compound, space group, case, theory, workfunction [eV]
Ti3Mo, Fm-3m, (111) face, ML-r2SCAN, 3.5